Surrogate-model predictions

Fm-3m KI(110) on I41/a SrZnF4(101) was studied in ML-predicted r²SCAN+rVV10, where its work of separation equals 0.5 J/m².

P-6m2 MoP(10-10) grown on Imma BaAg2(011) was studied in ML-predicted r²SCAN+rVV10, where its work of separation equals 1.8 J/m².

Within ML-predicted r²SCAN+rVV10, I4/mcm Mo5Si3(100) on Fm-3m Co(111) is found to have a work of separation of 4.5 J/m².

Within ML-predicted r²SCAN+rVV10, P2_1/m Ir4Si5(100) grown on P6_3/mmc Nd(0001) is found to have a work of separation of 3.3 J/m².

Im-3m V(111) grown on P6_3/mmc Ti2InN(0001) was studied in ML-predicted r²SCAN+rVV10, where its work of separation equals 4.3 J/m².

P4_2/mnm MoO2(100) grown on Cmcm HfGe2(021) was studied in ML-predicted r²SCAN+rVV10, where its work of separation equals 1.2 J/m².

Within ML-predicted r²SCAN+rVV10, P6_3/mmc MnAs(10-11) grown on P6_3/mmc Cr2AlC(0001) is found to have a work of separation of 3.6 J/m².

Within ML-predicted r²SCAN+rVV10, P6_3mc MgTe(11-20) grown on P4/nmm TmOI(001) is found to have a work of separation of 0.2 J/m².

Pm-3m Fe4N(111) grown on Pnnm OsSb2(110) was studied in ML-predicted r²SCAN+rVV10 (remark: this method failed a lab check: work of separation), where its work of separation equals 2.7 J/m².

Within ML-predicted r²SCAN+rVV10, Fd-3m LiGa(111) on Pmmn TaNi3(001) is found to have a work of separation of 2.3 J/m².

P63/mmc MoS2(0001) on C2/m In2Si2O7(110) was studied in ML-predicted r²SCAN+rVV10, where its work of separation equals 0.4 J/m².

Fm-3m HfC(100) grown on P2_12_12_1 GeF2(011) was studied in ML-predicted r²SCAN+rVV10 (remark: this method failed a lab check: work of separation), where its work of separation equals 1.4 J/m².